Rough figures, taken from calculations and perturbed at random

compound	space group	case	theory	remark	result
monoclinic HfZrO$_{4}$	Pc	vacancy-C pair (V$_{\mathrm{O}}$–C$_{\mathrm{O}}$), an ordered alloy	approximate HSE	-	E$_{b}$ (C$_{\mathrm{O}}^{2-}$ + V$_{\mathrm{O}}^{0}$ → (C$_{\mathrm{O}}$–V$_{\mathrm{O}}$)$^{2-}$, positive means attraction) 0.29 eV
tetragonal SnO$_{2}$	P4$_{2}$/mnm	Sb$_{\mathrm{i}}$ migration, rutile, charge state +5	approximate HSE	In r2SCAN a form with the displaced host atom further from the guest, or the host further rearranged, lies up to 0.4 eV below the lowest compact form	migration energy barrier along the [0 0 1] direction 1.27 eV
alpha-Al2O3	R-3c	Ca on Al's site next to Mg on Al's site	approximate HSE	-	double acceptor level (2−/1−) above E$_{v}$ 1.94 eV
ferroelectric orthorhombic HfO$_{2}$	-	Zr-Si pair (Zr$_{\mathrm{Hf}}$–Si$_{\mathrm{Hf}}$)	approximate HSE	-	E$_{b}$ (neutral defects, positive means attraction) 0 eV